We study GePtZr2 (space group P4/mmm), whose ML-estimated indentation hardness is 6.6 gigapascals.